Estimates, from a fitted model

Columns: ML-estimated cell parameter a [Å]; ML-estimated enthalpy of formation from the elements [eV/atom]; ML-estimated mean atomic volume [Å³ per atom]; ML-estimated bulk modulus [GPa]; ML-estimated melting point [kelvin]
LiK2Sb (P6_3/mmc) is 5.320 -0.56 34.3 16.8 960
KHoO2 (R-3m) is 3.450 -3.10 15.92 87 2200
FeNi2 (Fd-3m) is 4.143 -0.07 11.35 177 1700
SmOs4As12 (Im-3) is 8.53 -0.41 18.11 146 1700
Ni7Pd (Fm-3m) is 4.379 -0.03 11.44 184 1700
Mo0.948Ni0.954Si0.7686Ge0.3294 (P6_222) is 7.42 -0.44 12.92 218 1800
K4TcNO4 (I4_1/a) is 8.85 -1.53 18.94 28.7 970
SNi2Sn (Fm-3m) is 5.140 -0.41 15.05 112 1100
Co0.2Cu0.8 (Fm-3m) is 4.558 0.08 11.68 146 1100
MgSi2Au6Se14 (P63) is 8.15 -0.28 24.0 37.1 880
Y4SiO5 (I4) is 9.03 -3.38 15.32 129 2300
MgCoV2.4Bi1.6O8 (Fd-3m) is 8.05 -2.13 11.76 135 1600
ScAuHg2 (F-43m) is 6.84 -0.50 19.53 99 1200
Ba3SmRu2N9 (P6_3/mmc) is 6.282 -0.57 15.96 91 1400
K3TaSe4 (I-43m) is 9.30 -1.27 32.5 16.5 1100
KTeAg (P4/nmm) is 4.753 -0.71 30.2 25.9 1100
Rb3LuP2O8 (P-3) is 6.164 -2.91 15.89 52 1600
BaCu2P2 (I4/mmm) is 4.030 -0.66 19.08 65 1400
CaSr3Bi2O (I4mm) is 4.846 -1.65 29.9 43.6 1600
Ag3P (P6_3/mmc) is 4.699 0.02 17.22 81 980
Ba2CuMoO6 (I4/mmm) is 5.665 -2.42 13.35 112 1800
Ho7TlCo4Al12 (P4/m) is 9.67 -0.55 18.84 92 1400
RbTiF3 (P6_3cm) is 5.903 -3.19 15.56 55 1200
CuTe2C2 (P-3m1) is 5.516 0.40 21.7 25.7 840
Zn(AlSi)2 (P-3m1) is 4.173 -0.06 18.29 76 1000
TbNd2O2 (I4/mmm) is 4.268 -2.46 21.6 66 2000
ErSn2Pt5 (I4/mmm) is 6.253 -0.81 17.90 174 1700
Au4V5CdBrO15 (P4) is 9.97 -1.64 14.93 61 1000
K2Mn2Se2O7 (P-3) is 5.800 -1.68 15.83 43.5 1100
TlSrNiF6 (P-31c) is 5.840 -2.74 15.60 58 1100
GaCoNi (F-43m) is 3.897 -0.28 11.75 174 1200
Br3Rh (P-3) is 6.34 -0.59 25.6 22.3 710